Estimates for ideal, clean interfaces

{"formula": "rhombohedral Bi₃Se₄(0001)/orthorhombic Cu₃PSe₄(010) interface", "xc": "ML-predicted r2SCAN+rVV10", "remark": "this method failed a lab check: work of separation", "work of separation per unit area [J m-2]": 0.3}
{"formula": "orthorhombic AgCuS(010)/tetragonal Ga₂AsP(001) [zincblende (100)] interface", "xc": "ML-predicted r2SCAN+rVV10", "work of separation per unit area [J m-2]": 0.7}
{"formula": "TiSi₂(010) (Cmcm)/cubic Ni₃Ge(110) interface", "xc": "ML-predicted r2SCAN+rVV10", "work of separation per unit area [J m-2]": 5.1}
{"formula": "cubic HoRh(110)/orthorhombic Co₂Si(101) interface", "xc": "ML-predicted r2SCAN+rVV10", "work of separation per unit area [J m-2]": 3.7}
{"formula": "hexagonal Hf₂S(0001)/hexagonal ZrTe(112̄0) interface", "xc": "ML-predicted r2SCAN+rVV10", "work of separation per unit area [J m-2]": 2.5}
{"formula": "hexagonal Ti₂InN(101̄0)/cubic Sc₃InN(110) interface", "xc": "ML-predicted r2SCAN+rVV10", "work of separation per unit area [J m-2]": 1.5}
{"formula": "cubic TiRu(100)/hexagonal GaN(101̄0) interface", "xc": "ML-predicted r2SCAN+rVV10", "remark": "this method failed a lab check: work of separation", "work of separation per unit area [J m-2]": 3}
{"formula": "orthorhombic V₂MoO₈(010)/monoclinic ZrS₃(001) interface", "xc": "ML-predicted r2SCAN+rVV10", "work of separation per unit area [J m-2]": 0.2}
{"formula": "hexagonal TaB₂(101̄1)/cubic Al(110) interface", "xc": "ML-predicted r2SCAN+rVV10", "work of separation per unit area [J m-2]": 2.1}
{"formula": "Pm-3m ZrRh3(110) on Ccce AuSn4(110)", "xc": "ML-predicted r2SCAN+rVV10", "work of separation per unit area [J m-2]": 3.6}
{"formula": "cubic Al(100)/tetragonal Mg₂NF(001) interface", "xc": "ML-predicted r2SCAN+rVV10", "remark": "this method failed a lab check: work of separation", "work of separation per unit area [J m-2]": 1.5}
{"formula": "cubic Au(110)/hexagonal YB₂(112̄0) interface", "xc": "ML-predicted r2SCAN+rVV10", "work of separation per unit area [J m-2]": 3.1}